Estimated by a model fitted to DFT

Formula  System  Method  Result
ferroelectric orthorhombic HfO2  Lu_Hf substitutional defect immediately neighbouring the As-on-O substitution  ML-estimated HSE06  binding energy (positive if they attract) (As_O(+5) + Lu_Hf(-1) → As_O–Lu_Hf(+4)) 1.21 eV
AlN  +3 state of Sc in interstitial configuration, wurtzite  estimated r2SCAN  hopping barrier for long-range diffusion 1.9 eV
3C-SiC  Al occupying one Si site paired with Sb substituting for C at nearest-neighbour distance  ML-predicted HSE06  binding energy (positive if they attract) (Fermi level at the conduction band's bottom) 0.61 eV
silicon  Al_Si-Au_Si pair  ML-HSE06  binding energy of the complex formed via Al_Si(-1) + Au_Si(+1) + h⁺ → Al_Si–Au_Si(+1) 1.27 eV